# Machine-learning estimates for real and hypothetical materials (not first-principles results)

According to ML-r2SCAN, Y2Pt3Si5 in Ibam has an electrical resistivity at 300 K of 39 micro-ohm cm.
At the ML-PBEsol with spin–orbit coupling level, Rh3Zn2Se2 in R-3m shows an electrical resistivity at 300 K of 64 micro-ohm cm.
At the ML-r2SCAN level, HfTi3OsCo3Ag4 in C2 shows an electrical resistivity at 300 K of 39 micro-ohm cm.
According to ML-r2SCAN, Ni12B3P in I-4 has an electrical resistivity at 300 K of 31 micro-ohm cm.
According to ML-r2SCAN, Mn6Co5Ge in Cmm2 has an electrical resistivity at 300 K of 42 micro-ohm cm.
At the ML-r2SCAN level, Sc4ZrO4 in C2/m shows an electrical resistivity at 300 K of 67 micro-ohm cm.
According to ML-PBEsol with spin–orbit coupling, Ta5Mg3 in P63/mcm has an electrical resistivity at 300 K of 77 micro-ohm cm.
According to ML-PBEsol, HfIn2 in P6/mmm has an electrical resistivity at 300 K of 27 micro-ohm cm.
At the ML-PBEsol level, Sr2SbO4 in I4/mmm shows an electrical resistivity at 300 K of 50 micro-ohm cm.
At the ML-PBEsol with spin–orbit coupling level, HfGa in Pm-3m shows an electrical resistivity at 300 K of 28 micro-ohm cm.
At the ML-r2SCAN level, LaFe2 in P63/mmc shows an electrical resistivity at 300 K of 97 micro-ohm cm.
According to ML-PBEsol with spin–orbit coupling, AsNiSe in P213 has an electrical resistivity at 300 K of 27 micro-ohm cm.
According to ML-r2SCAN, YHf2V3SiC2 in C2 has an electrical resistivity at 300 K of 69 micro-ohm cm.
According to ML-r2SCAN, Tb5SbS5 in C2/m has an electrical resistivity at 300 K of 32 micro-ohm cm.
At the ML-r2SCAN level, Hf22Mn3In8N22 in Fd-3m shows an electrical resistivity at 300 K of 80 micro-ohm cm.
According to ML-r2SCAN, La3Ge2Si in Pnma has an electrical resistivity at 300 K of 158 micro-ohm cm.